Values estimated by a neural network for possibly hypothetical materials (not simulated directly).

Task: estimate the ML-r²SCAN result for SrTe6O13 (space group R-3).
Answer: constant-volume specific heat (Cv, 298 K) 0.376 J/g·K

Q: What does ML-HSE06 + SOC give for the interface of CdxMg1−xS (x = 0.1875) with Al0.3125In0.6875As0.9375P0.0625 on In0.625Al0.375As(001)?
A: The predicted band gap of Al0.3125In0.6875As0.9375P0.0625 is 1.05 eV.